At the ML-RPBE level, Hf₅Se₄ (110) (I4/m, tetragonal) shows a RPBE-calculated hydrogen adsorption energy ΔE_H* of -0.24 eV.
According to ML-r2SCAN meta-GGA, Zr₃MgC₄ (100) (Pm3̄m, cubic) has a ΔE_Cl* (r2SCAN) of -1.77 eV.
At the ML-RPBE level, HfTi₂Fe₈Ge₃ (0001) (P6₃/mmc, hexagonal) shows a RPBE-calculated oxygen adsorption energy ΔE_O* of -1.50 eV.
According to an ML model of the study of adsorption in HSE06+D4 (starting from r2SCAN's structures), Sr₂Ni₅Ga (041) (Pbam, orthorhombic) has a ΔE_ads(CO) at the HSE06-D4 level of -2.63 eV.
At the ML-RPBE level, BaSr₂SnN (001) (P4/mmm, tetragonal) shows a RPBE-calculated carbon adsorption energy ΔE_C* of 3.01 eV.
At the ML model of the study of adsorption in HSE06 (starting from r2SCAN's structures) level, FeNb₄Se₈ (0001) (P6₃/mmc, hexagonal) shows a HSE06 ΔE_ads(H) of 0.07 eV.
At the ML-RPBE level, the (100) surface of ZrNiZnAl (F-43m) shows an OOH adsorption energy using the revised PBE functional of Hammer, Hansen and Nørskov of 2.28 eV.
At the ML-RPBE level, FeSc₃ (111) (Pm3̄m, cubic) shows a RPBE-calculated hydrogen adsorption energy ΔE_H* of -0.89 eV.
At the ML-RPBE level, Sr₂ScRh₄Al (112̄0) (R3̄m, rhombohedral) shows a RPBE-calculated nitrogen adsorption energy ΔE_N* of -0.72 eV.
At the ML model of the study of adsorption in HSE06 (starting from r2SCAN's structures) level, TiNb₆Be₅ (010) (Cmmm, orthorhombic) shows a ΔE_ads(CH₃) at the HSE06 level of -0.34 eV.
According to ML-RPBE, the (001) surface of YTi4N5 (P21/m) has a RPBE-calculated nitrogen adsorption energy ΔE_N* of 0.53 eV.
According to an ML model of the study of adsorption in HSE06+D4 (starting from r2SCAN's structures), Bi₂MoO₆ (001) (P4₂/mnm, tetragonal) has an E_ads(H) from HSE06+D4 of -0.55 eV.
According to ML-r2SCAN meta-GGA, Ra₂Sc₅In₃O₂ (301) (I4/mmm, tetragonal) has a ΔE_F* (r2SCAN) of -3.10 eV.
According to an ML model of the study of adsorption in HSE06+D4 (starting from r2SCAN's structures), the (111) surface of TaTi3 (Pm-3m) has an E_ads(O) from HSE06+D4 of -3.47 eV.
According to ML-RPBE, Er₃CuTe₈Mo₆Se (112̄0) (P3m1, trigonal) has a RPBE-calculated hydrogen adsorption energy ΔE_H* of -0.15 eV.
According to an ML model of the study of adsorption in HSE06 (starting from r2SCAN's structures), Hf₁₂Zr₆Cu₉C₄N₅ (311̄) (C2/m, monoclinic) has a HSE06 ΔE_ads(O) of -2.88 eV.
According to an ML model of the study of adsorption in HSE06 (starting from r2SCAN's structures), NbP (103) (I4₁md, tetragonal) has a HSE06 ΔE_ads(H) of -1.08 eV.
According to ML-RPBE, CaY₆ThON₇ (110) (P4/mmm, tetragonal) has a NH₂ adsorption energy using the revised PBE functional of Hammer, Hansen and Nørskov of -0.58 eV.
At the ML-RPBE level, the (11-21) surface of ZrCa2 (P6222) shows a RPBE-calculated nitrogen adsorption energy ΔE_N* of -2.42 eV.
According to ML-RPBE, Cu₅Ge (001) (C2/m, monoclinic) has a RPBE-calculated hydrogen adsorption energy ΔE_H* of 0.24 eV.
According to ML-RPBE, ScSnTePd₂ (001) (Pbca, orthorhombic) has a RPBE-calculated hydrogen adsorption energy ΔE_H* of 0.19 eV.
According to an ML model of the study of adsorption in HSE06+D4 (starting from r2SCAN's structures), Mn₅Si (001) (P4/mmm, tetragonal) has an E_ads(H) from HSE06+D4 of -0.65 eV.
According to ML-RPBE, Ru₂Ni₃ (0001) (R3̄m, rhombohedral) has a RPBE-calculated oxygen adsorption energy ΔE_O* of 0.39 eV.
At the ML-r2SCAN meta-GGA level, Hf₃MnIr₂ (110) (Cmmm, orthorhombic) shows a ΔE_H* (r2SCAN) of -0.94 eV.
At the ML-RPBE level, HfP₈ (301) (I4/mmm, tetragonal) shows a CO adsorption energy using the revised PBE functional of Hammer, Hansen and Nørskov of -0.58 eV.
According to an ML model of the study of adsorption in HSE06 (starting from r2SCAN's structures), TiB (110) (Fm3̄m, cubic) has a HSE06 ΔE_ads(H) of -1.25 eV.
At the ML model of the study of adsorption in HSE06 (starting from r2SCAN's structures) level, the (010) surface of SmSnIn2 (Cmcm) shows a ΔE_ads(CO) at the HSE06 level of -0.58 eV.
According to ML-RPBE, Mo₁₅Se₁₉ (0001) (R3̄c, rhombohedral) has a RPBE-calculated oxygen adsorption energy ΔE_O* of 0.92 eV.
At the ML model of the study of adsorption in HSE06+D4 (starting from r2SCAN+rVV10's structures) level, the (10-1) surface of NaCo2S4 (P2/m) shows an E_ads(S) from HSE06+D4 of 0.07 eV.
At the ML-BEEF-vdW, on RPBE's structures level, SrHg₂Au₄ (110) (I4/mmm, tetragonal) shows a BEEF-vdW-computed energy of adsorption for CO of -0.28 eV.
At the ML-RPBE level, PrCo₂Y (001) (Pmma, orthorhombic) shows a RPBE-calculated nitrogen adsorption energy ΔE_N* of -1.24 eV.
According to ML-r2SCAN meta-GGA, Ca₂Th₂C₅ (121) (Pbam, orthorhombic) has a ΔE_H* (r2SCAN) of -0.88 eV.